La<sub>10</sub>In<sub>15</sub>Ag<sub>3</sub>Au<sub>2</sub> (space group Cc, no. 9) by ML-DFT (r2SCAN) -> hyperbolic spectral bandwidth Δ(ħω) 0.000 eV
Sr<sub>4</sub>FeTe<sub>7</sub>PbAu (space group Pm, no. 6) by ML-r2SCAN + spin-orbit coupling -> k-linear conduction-band spin-splitting coefficient 0.5254 eV Å
Si<sub>3</sub>WC<sub>4</sub> (space group Pmc2<sub>1</sub>, no. 26) by ML-DFT (r2SCAN) -> density ρ 6.23 g/cm³
Hf<sub>3</sub>Bi<sub>3</sub>Al<sub>2</sub> (space group Cmcm, no. 63) by ML-DFT (r2SCAN) -> estimated E<sub>g</sub>^SOC 0.00 eV
Ba3Sr3Ce2Cr2O12 (space group Cmc21) by ML-r2SCAN+rVV10 shifted to the HSE06 gap -> E<sub>onset</sub> (direct absorption, α = 10/μm) 3.86 eV
Ga(BrO<sub>3</sub>)<sub>3</sub> (space group P6<sub>3</sub>, no. 173), N<sub>O</sub> by ML-r2SCAN with HSE06 band edges (remark: further charges may be stable) -> (+/0) defect level below the bottom of the conduction band 3.77 eV
La<sub>6</sub>Ag<sub>5</sub>In (space group Cmmm, no. 65) by ML-DFT (r2SCAN) -> elastic constant C<sub>33</sub> 68 GPa
Sr<sub>2</sub>Cu<sub>3</sub>OsGe<sub>4</sub> (space group Immm, no. 71) by ML-DFT (r2SCAN) -> hyperbolic spectral bandwidth Δ(ħω) 0.000 eV